Co₂GaSn₂ (P4/nmm) / ML-r2SCAN / theoretical density 8.54 g/cc